formula  space group  case  theory  remark  result
YIn2Al  P4/mmm  -  ML-r²SCAN  -  ρ0λ product 12.2 ×10⁻¹⁶ Ω m²
BaAu2SnBi  I-4m2  -  ML-r2SCAN+rVV10  -  bulk modulus under hydrostatic loading 63 GPa
VGeMo6S9O7  P-1  temp. 300 K  ML-r2SCAN+U  -  CV/V 2.03 MJ/(m³ K)
Mg5NiLa3  P63/mcm  -  ML-r²SCAN  -  average interband dielectric loss factor ε″ over the 800–2500 nm band 49.3
B-terminated ReB2(0001) (rhenium diboride type) with a CuZn(110) overlayer  -  -  ML-r2SCAN+rVV10  this method failed a lab check  contact angle 67 deg
Sb4Te2Li  R-3m  -  ML-r2SCAN+rVV10  -  interband part of Im ε(ω) at a photon energy of 5 eV 4.43
P2S7  P21/c  As at the S position  ML-HSE06  further charges may be stable  (−1/0) level's depth below the conduction band minimum 1.00 eV
Mg2ZnSeS2  Cmc21  H at an interstitial site, defect formation energy minimized over growth conditions  ML-r2SCAN with HSE06 band edges  further charges may be stable  defect formation energy of the 0 charge state for EF at the valence band edge 2.78 eV
K2Sr3SiGeO8  C2  -  ML-r²SCAN  -  vibrational Helmholtz energy A_vib at 600 K -77 meV atom⁻¹
Cd2Sn4SBr10  C2/m  -  ML-r2SCAN+SOC  -  spin-splitting parameter α of the conduction band 0.0000 eV Å
Y8BTe4S3  R-3m  -  ML-r2SCAN+rVV10  -  T_vis of a 10 nm film 53.8 %
Pd12In3Al  P4/mmm  -  ML-r²SCAN  -  lowest plasmon energy 15.5 eV
BaAg2GeTeSe3  P1  -  ML-r2SCAN+rVV10  -  linear pressure coefficient of Eg -82 meV/GPa
Na2CaH4  I4/mmm  -  ML-r2SCAN shifted to the HSE06 gap  -  refractive index n (λ = 589 nm) 1.74
LaRhF6  Fm-3m  -  ML-HSE06  -  predicted minimum direct band gap 4.51 eV
Ag3Ga8Al3  R-3m  -  ML-r²SCAN  -  ε1 at 633 nm -37.2